Estimated by a model fitted to DFT

Within ML-HSE06, Mo substituting for Hf directly beside substitutional Zn on the Si site in hafnon, HfSiO4 (remark: shallow levels aren't counted) is found to have a ε(-2/-3) above the valence band maximum of 5.82 eV.

Within ML-predicted HSE06, the Li interstitial adjacent to the Al interstitial in zinc-blende AlAs [F-43m] (remark: shallow levels aren't counted) is found to have a +4/+2 level relative to the VBM of 0.4 eV.

The Ga-on-C substitution immediately neighbouring a single C vacancy in 4H-SiC was studied in ML-HSE06, where its E_B (neutral) equals 2.42 eV.

A complex of a Te atom occupying an As site and a Cl_i interstitial in zinc-blende GaAs was studied in estimated HSE06, where its charge-conserving binding energy for Te_As(+1) + Cl_i(-1) → Te_As–Cl_i(0) equals 0.51 eV.

Within ML-r2SCAN, Br migration by the interstitial mechanism in Si [Fd-3m] (diamond-cubic, charge -1) is found to have an activation energy for migration of 1.17 eV.

Within ML-estimated HSE06, an interstitial Mn atom paired with an empty B lattice site at nearest-neighbour distance in cubic BAs [F-43m] is found to have a binding energy at E_F = mid-gap of 2.5 eV.

Within ML-predicted HSE06, the Ag_Ge-P_Ge pair in rutile GeO2 is found to have a binding energy for all-neutral constituents of 3.85 eV.

Within surrogate HSE06, the nearest-neighbour pair of N occupying one Ge site and the Zn-on-Ge substitution in diamond-cubic Ge is found to have a binding energy (positive if they attract) (N_Ge(+1) + Zn_Ge(-2) → N_Ge–Zn_Ge(-1)) of 1.41 eV.